crystal & symmetry & system & functional & remark & result \\
\hline
I-42m Cu2CdGeSe4(001) on Pnma Sr2Sn(001) & - & - & ML-r²SCAN+rVV10 with HSE06 band edges & - & valence offset (film less substrate) -0.86 eV \\
orthorhombic YCdO2Cl & Cmcm, No. 63 & - & ML-r²SCAN & - & electronic permittivity by r2SCAN 3.74 \\
TbNi(SO4)(OH)3 & P-43n & at 300 K & ML-r²SCAN+U & - & isotopically pure lattice thermal conductivity 2.68 W/(m K) \\
monoclinic GaScO3(101) surface & C2, No. 5 & - & ML-r²SCAN+rVV10 & - & ionization potential 6.73 eV \\
trigonal SnGa6La2 & P-3m1, No. 164 & La and Sn on each other's sites, charge: 0 & ML-r²SCAN & - & energy to exchange two nearby atoms 2.00 eV \\
tetragonal GaCuSr2O4(103) surface & P4/mmm, No. 123 & - & ML-r²SCAN & - & ionization potential 4.21 eV \\
rhombohedral SnScTe2 & R-3m, No. 166 & - & ML-r²SCAN+rVV10 & - & shear modulus 20.1 GPa \\
crystalline W3MoC4 on a-HfO2, interfacial oxygen 7 nm⁻² & - & - & ML-r²SCAN & a learned potential made the glass & unrelaxed work of separation 2.62 J/m² \\
tetragonal Al2Te2S & P41, No. 76 & - & ML-HSE06 & - & estimated band gap 2.91 eV \\
melt-quenched amorphous (GeO2)0.611(Y2O3)0.236(Ta2O5)0.153 & - & - & an ML model of a learned potential & - & density 5.12 g/cm³ \\
rhombohedral Be15Rh2Ca2 & R-3m, No. 166 & - & ML-r²SCAN & - & plasma frequency 3.34 eV \\
monoclinic Gd2Te4O11(11-1) surface & C2/c, No. 15 & - & ML-r²SCAN & - & ionization potential 6.12 eV \\
Li4Ni4Mo3S3O24 & Pnma & - & ML-r²SCAN+U & without LO-TO splitting & highest zone-center phonon frequency 1194 cm⁻¹ \\
V8Cr2Ir & Pbcn & - & ML-r²SCAN & - & shear modulus 78 GPa \\
tetragonal Pt4Ir4CoGa2Sc11 & P4/mmm, No. 123 & - & ML-PBEsol & - & shear modulus 58 GPa \\
monoclinic NiMn4O5(201) surface & C2/m, No. 12 & from the bulk band edges & ML-HSE06 & - & ionization potential 4.74 eV \\
Ti2PtP & P21/m & - & ML-r²SCAN & - & formation energy -1.15 eV per atom \\
CuZn3Al2 & P63/mmc & (10-10) surface & ML-r²SCAN+rVV10 & - & work function 4.37 eV \\
cubic CuCl (100)/cubic SrO (100) & - & - & ML-r²SCAN+rVV10 & this method failed a lab check & work of separation 0.85 J/m² \\
triclinic Fe23O25 & P-1, No. 2 & - & ML-r²SCAN+U & - & hole mass 22.4 m_e \\
Bi4P2S3 & P-3m1 & - & ML-vdW-DF3-opt2 & - & formation energy -0.17 eV per atom \\
cubic LiCl (100)/orthorhombic BaTiO3 (100) & - & - & ML-r²SCAN+rVV10 & this method failed a lab check & work of separation 0.84 J/m² \\
cubic Pt4Hf3ScSi4 & P-43m, No. 215 & - & ML-r²SCAN & - & bulk modulus 168 GPa \\
rhombohedral Mn8Mg6Te7O36 & R-3m, No. 166 & - & ML-r²SCAN & - & electronic permittivity by r2SCAN 4.09 \\
monoclinic Y2Si2O7 (010)/cubic HfN (100) & - & - & ML-r²SCAN+rVV10 & this method failed a lab check & work of separation 1.71 J/m² \\
hexagonal Pb3Gd5Ge(10-10) surface & P63/mcm, No. 193 & - & ML-RPBE & - & adsorption energy of H by RPBE -0.57 eV \\
R-3 CaSnO3(0001) on Pm-3m KMgH3(110) & - & - & ML-r²SCAN+rVV10 with HSE06 band edges & - & valence offset (film less substrate) -1.01 eV \\
tetragonal BeAg2SiSe4 & I-4, No. 82 & - & ML-r²SCAN & - & static dielectric constant 9.2 \\
K2Cu5Te5 & Cmcm & (130) surface & ML-r²SCAN+rVV10 & - & work function 4.39 eV \\
tetragonal ZrS (001) on a cubic CeO2 (111) substrate & - & - & ML-r²SCAN+rVV10 with HSE06 band edges & this method failed a lab check & electron barrier 0.69 eV \\
orthorhombic SiAsSe & Pnna, No. 52 & neutral silicon vacancy defect, Si-rich regime & ML-r²SCAN+rVV10 & - & formation energy 2.73 eV \\
monoclinic Pt2RhMgB & Cm, No. 8 & - & ML-r²SCAN & - & shear modulus 61 GPa \\